Learned estimates of DFT results (not calculations):

Q: What does ML-r²SCAN with spin–orbit coupling give for Pd2Sc2O7 (Fd-3m, No. 227)?
A: The spin-splitting coefficient α for conduction electrons is 0.0000 eV Å.

Q: What does ML-r²SCAN with spin–orbit coupling give for TlDy2O4F (P4/mmm, No. 123)?
A: The spin-splitting coefficient α for conduction electrons is 0.0000 eV Å.

Q: What does ML-r²SCAN with spin–orbit coupling give for Cs5LuW4O16 (I41/a, No. 88)?
A: The spin-splitting coefficient α for conduction electrons is 0.0000 eV Å.

Task: estimate the ML-r²SCAN with spin–orbit coupling result for KGaTi2O6 (Cmcm, No. 63).
Answer: spin-splitting coefficient α for conduction electrons 0.0000 eV Å